A fitted model's guesses for possibly hypothetical materials

With ML-HSE06 hybrid DFT, we obtain for monoclinic MnFeInF$_{6}$ [C2/c] a refractive index of 1.542.
With ML-r2SCAN+rVV10, we obtain for tetragonal La$_{5}$CO$_{4}$ [I4] an elastic constant (C13) of 66 GPa.
Calculations on monoclinic Rb$_{2}$Cd$_{2}$Po$_{2}$Te [C2/m] with ML-HSE06 hybrid DFT yield an estimated least direct gap of 1.47 eV.
With ML-r2SCAN meta-GGA, we obtain for trigonal Hf$_{36}$GaSn$_{18}$P$_{17}$ [P-3m1] a volume of 20.7 Å³ per atom.
Calculations on rhombohedral Cu$_{2}$Ni$_{7}$ [R-3m] with ML-r2SCAN meta-GGA yield a spin polarisation of current of 48 %.
With ML-r2SCAN+rVV10, we obtain for rhombohedral ZnGa$_{2}$Se$_{4}$ [R-3m] an estimated gap slope with log volume of -2.53 eV.
With ML-r2SCAN meta-GGA, we obtain for Sr4FeO7 [P21] (at 300 K) a lattice thermal conductivity in 100 nm grains of 1.28 W/(m K).
Calculations on tetragonal KVN$_{2}$ [I-42d] with ML-r2SCAN shifted to the HSE06 gap yield an efficiency of an ideal solar cell 0.5 μm thick by direct absorption of 21.1 %.
With ML-r2SCAN+rVV10, we obtain for trigonal Bi$_{4}$In$_{2}$Te$_{9}$ [P-3c1] (T = 300 K) a lattice thermal diffusivity of 0.47 mm²/s.
With ML-r2SCAN+rVV10 shifted to the HSE06 gap, we obtain for monoclinic C$_{2}$H$_{7}$N$_{4}$O$_{5}$VZn [P2$_{1}$/c] an onset of direct absorption at 10 per μm of 5.05 eV.
Calculations on tetragonal CdAg$_{2}$SnTeSe$_{3}$ [I-4] with ML-r2SCAN+rVV10 yield an electron mass (along c) of 0.058 m_e.
Calculations on monoclinic LuTa$_{3}$O$_{9}$ [P2$_{1}$/m] with ML-r2SCAN meta-GGA yield a mean longitudinal polar phonon of 76.7 meV.
With ML-r2SCAN with spin–orbit coupling, we obtain for tetragonal NH$_{4}$CsCl$_{2}$ [I4$_{1}$/amd] a conduction spin splitting coefficient α of 0.0000 eV Å.
With ML-r2SCAN with spin–orbit coupling, we obtain for monoclinic C$_{12}$H$_{5}$N$_{5}$O$_{2}$Se$_{6}$ [Pc] a conduction spin splitting of 0.1 meV.
With ML-r2SCAN+rVV10, we obtain for SbSiSe3 [R-3] a mean phonon frequency of 167 cm-1.
With ML-HSE06 hybrid DFT, we obtain for monoclinic RaZr(AsO$_{4}$)$_{2}$ [C2/m] an estimated band gap with spin-orbit coupling of 5.77 eV.
With ML-r2SCAN meta-GGA, we obtain for the (010) surface of Cs2Na2IrO4 [P21/c] a filled surface states above valence top of 0.237 eV.
With ML-r2SCAN meta-GGA, we obtain for rhombohedral Sc$_{2}$Ti$_{3}$Fe$_{3}$Pd$_{8}$ [R-3m] a states at the Fermi level of 0.73 per eV per atom.
Calculations on tetragonal Sr$_{2}$ScAu$_{3}$Ba$_{4}$ [P-4m2] with ML-r2SCAN meta-GGA yield an interband ε2 (2 eV) of 9.1.
Calculations on monoclinic CdPbBr$_{4}$ [C2/m] with ML-r2SCAN+rVV10 shifted to the HSE06 gap yield an onset of direct absorption at 1 per μm of 4.00 eV.
With ML-r2SCAN meta-GGA, we obtain for tetragonal LaIr$_{2}$Cd$_{2}$ [P4/nmm] an interband ε2 (1.25 eV) of 30.5.
Calculations on orthorhombic Li$_{2}$PtRhN$_{2}$ [Pmmm] with ML-r2SCAN meta-GGA yield a reflectance (450 nm) of 45.6 %.
Calculations on orthorhombic Y$_{4}$Fe$_{3}$Si$_{8}$ [Cmcm] with ML-r2SCAN meta-GGA yield an absorption of a small sphere in water (400 to 700 nm) of 12.9 μm²/μm³.
With ML-HSE06 with spin–orbit coupling, we obtain for the GaPSb (12.5% Sb)–AlGaP (56.25% Al) heterointerface on InP(001) an estimated second layer's gap of 1.17 eV.
Calculations on CaZrSb [I4/mmm] with ML-r2SCAN meta-GGA yield an elastic constant (C33) of 115 GPa.
Calculations on triclinic Cs$_{18}$Y$_{2}$Mo$_{4}$W$_{3}$N$_{22}$ [P-1] (T = 300 K) with ML-r2SCAN meta-GGA yield a lattice thermal diffusivity of 0.42 mm²/s.
With ML-r2SCAN meta-GGA, we obtain for tetragonal Y$_{5}$Zn$_{2}$Te [I4/mcm] a cohesive energy with spin-orbit coupling of 3.78 eV/atom.
Calculations on monoclinic BiRuTe [P2$_{1}$/c] with ML-r2SCAN with spin–orbit coupling yield a conduction spin splitting coefficient α of 0.0000 eV Å.
Calculations on trigonal Pb$_{5}$Bi$_{2}$S$_{8}$ [P-3m1] with ML-r2SCAN+rVV10 yield a distance to the next valence band of 0.199 eV.
Calculations on Os3Cu2Ge4 [P-43m] with ML-r2SCAN meta-GGA yield a resistivity times mean free path of 41.4 ×10⁻¹⁶ Ω m².
With ML-r2SCAN meta-GGA, we obtain for CrB-type MnB a vibrational free energy (100 K) of 79.9 meV/atom.
With ML-r2SCAN meta-GGA, we obtain for rhombohedral VCo$_{4}$Ge$_{2}$ [R-3m] a reflectance (550 nm) of 56.6 %.